Properties predicted by machine learning.

ML-r²SCAN run on CaGe3Se4 (#6) finished: specific heat at constant volume at 298 K = 0.336 J/(g K)